ML-r2SCAN with HSE06 band edges gives a vacancy on the Na sublattice in NaNiAl₂S₄ in I4̄2m (remark: further charges may be stable) a (0/-) defect level above the top of the valence band of 0.65 eV. ML-HSE predicts that Ni at the Zn position in Ag₂ZnSiSe₄ in Pmn2₁ (remark: further charges may be stable) has a (0/-) defect level above the top of the valence band of 1.19 eV. ML-r2SCAN with HSE06 band edges predicts that Si at the P position in LiCdAlP₂ in P4̄m2 (remark: further charges may be stable) has a (0/-) defect level above the top of the valence band of 0.48 eV. ML-HSE predicts that a Li-on-As antisite defect in K₂Li₄AsP in Pmm2 (remark: further charges may be stable) has a (0/-) defect level above the top of the valence band of 1.31 eV. ML-HSE gives a vanadium interstitial in InVO₄ in I4₁/a (remark: further charges may be stable) a (0/-) defect level above the top of the valence band of 3.18 eV. ML-HSE predicts that K on Ba's site in Ba3(BO3)As in P63/mmc (remark: further charges may be stable) has a (0/-) defect level above the top of the valence band of 0.08 eV. ML-r2SCAN with HSE06 band edges predicts that a Sc-on-Y antisite defect in orthorhombic perovskite ScYO₃ (remark: further charges may be stable) has a (0/-) defect level above the top of the valence band of 5.58 eV. ML-r2SCAN with HSE06 band edges predicts that vanadium at the Ti position in Ba₆TiO₈ in Fm3̄m (remark: further charges may be stable) has a (0/-) defect level above the top of the valence band of 3.02 eV. ML-r2SCAN+rVV10 with HSE06 band edges gives N at the Te position in CsDyTe₂ in R3̄m (remark: further charges may be stable; 4f levels left out) a (0/-) defect level above the top of the valence band of 0.18 eV. ML-r2SCAN+rVV10 with HSE06 band edges gives In on Sc's site in ScSbSe3 in P21/m (remark: further charges may be stable) a (0/-) defect level above the top of the valence band of 0.82 eV. ML-r2SCAN with HSE06 band edges gives Sn on S's site in Cu2Sn2WS9 in Cmc21 (remark: further charges may be stable) a (0/-) defect level above the top of the valence band of 1.05 eV. ML-r2SCAN with HSE06 band edges predicts that Be on Mo's site in Y6MoO12 in R-3 (remark: further charges may be stable) has a (0/-) defect level above the top of the valence band of 1.12 eV. ML-r2SCAN with HSE06 band edges gives Pt at the Mg position in MgSiAs₂ in I4̄2d (remark: further charges may be stable) a (0/-) defect level above the top of the valence band of 0.92 eV. ML-HSE predicts that C on Na's site in CsKNaAs in P-3m1 (remark: further charges may be stable) has a (0/-) defect level above the top of the valence band of 1.20 eV. ML-r2SCAN+rVV10 with HSE06 band edges gives Br on S's site in CuZn2AlS4 in I-42m (remark: further charges may be stable) a (0/-) defect level above the top of the valence band of 2.83 eV. ML-r2SCAN with HSE06 band edges predicts that Be at the Al position in MgAl₂O₄ in Pnma (remark: further charges may be stable) has a (0/-) defect level above the top of the valence band of 1.82 eV.